{"compound": "CsPd2P2", "space_group": "C2/m", "system": "P and Pd on each other's sites, charge: 0", "method": "ML-r2SCAN+rVV10", "E_f (close antisite pair) [eV]": 1.86}
{"compound": "tetragonal ZrCuCd2 intermetallic", "space_group": "No. 139", "system": "pair of Zr_Cu and Cu_Zr antisite defects, charge: 0", "method": "ML-r2SCAN meta-GGA", "E_f (close antisite pair) [eV]": 1.86}